# Approximate values from a learned model for real and hypothetical materials (not calculations)

When monolayer tungsten diselenide on a Ti₂CCl₂ electrode is calculated with ML-r2SCAN+rVV10, the work per unit area to rigidly separate the interface is 0.29 J m-2.
When the Fe_Co defect in CoO₂ in No. 148 is calculated with an ML model of the study of a defect (r2SCAN, against HSE06's band edges, with one trapped carrier's self-interaction removed) (remark: further charges may be stable), the defect formation energy at mid-gap under the most favorable growth conditions is 0.61 eV.
When Pb₁₀Bi₃Nb₉O₃₆ in No. 144 is calculated with ML-DFT-r2SCAN, the CBM effective mass is 1.25 m0.
We ran ML-r2SCAN+rVV10 with HSE06 band edges on the Se_Ge defect in Ge₄SSe₃ in No. 160 (at the allowed chemical potentials that minimize its formation energy) (remark: further charges may be stable) and found that its formation energy with the Fermi level at midgap is 0.92 eV.
We ran ML-r2SCAN+rVV10 on SnLi₂As₂ in No. 15 and found that its CBM effective mass is 0.29 m0.
We ran ML-r2SCAN+rVV10 on monolayer phosphorene on Zr(0001) and found that its work per unit area to rigidly separate the interface is 5.20 J m-2.
When the (110) surface of Sc2PdAl3 in Fmmm is calculated with ML-RPBE, the RPBE-calculated oxygen adsorption energy ΔE_O* is -2.36 eV.
We ran an ML model of the study of adsorption in HSE06 (starting from r2SCAN's structures) on the (011̄5) face of AlOs₂Fe₂ in No. 166 and found that its energy of adsorption of NH₃ from the Heyd–Scuseria–Ernzerhof (HSE06) functional is -1.02 eV.
When the (111) face of Ir₃Fe in No. 221 is calculated with an ML model of the study of adsorption in HSE06 (starting from r2SCAN's structures), the HSE06-calculated fluorine adsorption energy ΔE_F is 0.15 eV.
When La₂Y₂Si₉Rh₄Au₄ in No. 123 is calculated with ML-DFT-r2SCAN, the plasma frequency ω_p is 3.76 eV.
When a film of RhPb on hafnium oxide is calculated with ML-DFT-r2SCAN (remark: a learned potential made the glass), the unrelaxed W_ad is 0.23 J m-2.
We ran ML-r2SCAN+rVV10 with HSE06 band edges on the rubidium iodide (100)/lanthanum niobate (010) heterojunction and found that its E_v(RbI) - E_v(LaNbO₄) is 1.42 eV.